{"compound": "NaMgBO3", "space_group": "#198", "system": "(100) surface", "method": "ML-DFT (r2SCAN)", "surface energy [J/m2]": 0.84}
{"compound": "TeRh3Cd5", "space_group": "#129", "system": "(001) surface", "method": "ML-DFT (r2SCAN)", "surface energy [J/m2]": 0.31}
{"compound": "intermetallic NaTl", "space_group": "#123", "system": "(103) surface", "method": "ML-DFT (PBEsol)", "surface energy [J/m2]": 0.42}
{"compound": "Li3PrSb2 (lithium praseodymium antimonide)", "space_group": "#164", "system": "(01-11) surface", "method": "ML-DFT (r2SCAN)", "surface energy [J/m2]": 0.56}
{"compound": "intermetallic Zr12Mn3Ru8Au", "space_group": "#67", "system": "(311) surface", "method": "ML-DFT (r2SCAN)", "surface energy [J/m2]": 2.18}
{"compound": "intermetallic VMoRu2", "space_group": "#123", "system": "(101) surface", "method": "ML-DFT (r2SCAN)", "surface energy [J/m2]": 2.75}
{"compound": "ordered Ta3Si1.5Ge0.5", "space_group": "#146", "system": "(2-1-16) surface", "method": "ML-r2SCAN+rVV10", "surface energy [J/m2]": 2.71}
{"compound": "La3Th9Sb13S3", "space_group": "#146", "system": "(10-10) surface", "method": "ML-r2SCAN+rVV10", "surface energy [J/m2]": 1.09}
{"compound": "intermetallic MnCo4Zn2", "space_group": "#65", "system": "(041) surface", "method": "ML-DFT (r2SCAN)", "surface energy [J/m2]": 1.96}
{"compound": "Zn2I3Br3", "space_group": "C2", "system": "(101) surface", "method": "ML-r2SCAN+U+rVV10", "surface energy [J/m2]": 0.20}
{"compound": "Mo5Si3N", "space_group": "#193", "system": "(10-12) surface", "method": "ML-DFT (PBEsol)", "surface energy [J/m2]": 2.41}
{"compound": "intermetallic Ba3Au3In8", "space_group": "#12", "system": "(10-1) surface", "method": "ML-DFT (r2SCAN)", "surface energy [J/m2]": 0.59}
{"compound": "intermetallic Ru2Mg3Al", "space_group": "#194", "system": "(20-21) surface", "method": "ML-DFT (r2SCAN)", "surface energy [J/m2]": 1.39}
{"compound": "ordered inverse spinel Mg2MnO4", "system": "(001) surface", "method": "ML-DFT (r2SCAN)", "surface energy [J/m2]": 1.41}
{"compound": "Ac2AsH2I", "space_group": "#164", "system": "(0001) surface", "method": "ML-DFT (r2SCAN)", "surface energy [J/m2]": 0.32}
{"compound": "CaLa8Ta2Nb5Ag4", "space_group": "#123", "system": "(103) surface", "method": "ML-DFT (r2SCAN)", "surface energy [J/m2]": 0.99}
{"compound": "Th2CCl3", "space_group": "#12", "system": "(60-1) surface", "method": "ML-r2SCAN+D4", "surface energy [J/m2]": 0.23}
{"compound": "TiTc3", "space_group": "P42/mmc", "system": "(101) surface", "method": "ML-DFT (r2SCAN)", "surface energy [J/m2]": 2.85}
{"compound": "Nb5MoN6", "space_group": "C2/m", "system": "(131) surface", "method": "ML-DFT (r2SCAN)", "surface energy [J/m2]": 1.43}
{"compound": "ZnMo2O6", "space_group": "P1", "system": "(011) surface", "method": "ML-DFT (r2SCAN)", "surface energy [J/m2]": 0.71}
{"compound": "TiAu2", "space_group": "P6/mmm", "system": "(0001) surface", "method": "ML-r2SCAN+rVV10", "surface energy [J/m2]": 1.78}
{"compound": "Cu2TaO4 (copper tantalum oxide)", "space_group": "#62", "system": "(210) surface", "method": "ML-r2SCAN+U+rVV10", "surface energy [J/m2]": 0.84}
{"compound": "Y3GaO", "space_group": "Cmcm", "system": "(110) surface", "method": "ML-r2SCAN+rVV10", "surface energy [J/m2]": 1.34}
{"compound": "Lu2NiO5 (lutetium nickel oxide)", "space_group": "#63", "system": "(010) surface", "method": "ML-DFT (r2SCAN)", "surface energy [J/m2]": 0.91}